Estimates for ideal, clean interfaces

When rhombohedral Bi (01-12)/MAX-phase Zr2InN (0001) is calculated with ML-r²SCAN+rVV10, the work of separation (WoS) is 2.93 J m-2.

When β-WP2 (010)/cubic ZrRu (111) is calculated with ML-r²SCAN+rVV10, the work of separation (WoS) is 3.54 J m-2.